Surrogate-model predictions

{"formula": "wurtzite ZnO", "sg": "P63mc", "case": "interstitial Cl next to interstitial vanadium (V, which isn't a vacancy)", "xc": "surrogate HSE06", "binding energy (positive if they attract) (Cl_i(+1) + vanadium_i(+3) → Cl_i–vanadium_i(+4)) [eV]": -1.15}